crystal & symmetry & theory & remark & result \\
\hline
AgBiCdTe₃ & I4̄2d, tetragonal & ML-r²SCAN+rVV10 & - & mean electron effective mass 0.251 m_e \\
Tl(0001)–Ti-terminated orthorhombic perovskite-structured CaTiO₃(010) interface & - & ML-r²SCAN+rVV10 & this method failed a lab check & work of separation 0.60 J/m² \\
ZrC(100) contact to 1L-WSi₂N₄ & - & ML-r²SCAN+rVV10 with HSE06 band edges & this method failed a lab check & electron barrier 0.73 eV \\
interface of β-Ga₁.₇₅In₀.₂₅O₃ with β-Ga₀.₇₅Al₁.₂₅O₃ (substrate: β-AlIn₀.₅Ga₀.₅O₃(010)) & - & an ML model of a dielectric-dependent hybrid with spin–orbit coupling & this method failed a lab check & hole barrier from the first layer into the second 0.03 eV \\
Ag₃AsO₄ & Amm2, orthorhombic & ML-r²SCAN & without LO-TO splitting & highest zone-center phonon frequency 789 cm-1 \\
two-layer PdSSe slab & - & ML-r²SCAN+rVV10 & this method failed a lab check & work of separation 0.408 J/m² \\
Fr₂LiYbBr₆ & I4̄c2, tetragonal & ML-r²SCAN+rVV10 & - & hole mass 2.50 m_e \\
AuTa₄Re₄Os(112̄3) & R3̄m, rhombohedral & ML-r²SCAN & - & work function 4.47 eV \\
LiZnP(110)/rhombohedral LaAlO₃(0001) heterojunction & - & ML-r²SCAN+rVV10 with HSE06 band edges & - & valence offset (film less substrate) 3.96 eV \\
rock-salt NbN(100) grown on NbO(100) & - & ML-r²SCAN+rVV10 & this method failed a lab check & work of separation 4.30 J/m² \\
monolayer PtTe2 on Mg(10-10) & - & ML-r²SCAN+rVV10 & - & unrelaxed work of separation 0.76 J/m² \\
non-crystalline GeSbSe (atomic ratio Ge:Sb:Se = 12:48:40) & - & an ML model of a learned potential & - & density 5.40 g/cm³ \\
ZrAl₃Te₆I₅ & P4₂/nmc, tetragonal & ML-r²SCAN & - & bulk modulus 11.1 GPa \\
TlGeSe₃ & Cc, monoclinic & ML-r²SCAN+rVV10 & - & bulk modulus 20.7 GPa \\
B₂O₃(101̄1)/PbSe(100) heterojunction, lattice match 4 & - & ML-r²SCAN+rVV10 with HSE06 band edges & - & valence offset (film less substrate) -5.29 eV \\
Rb₄BaSrF₈(100) & P2₁/m, monoclinic & ML-r²SCAN+rVV10 & - & surface energy 0.34 J/m2 \\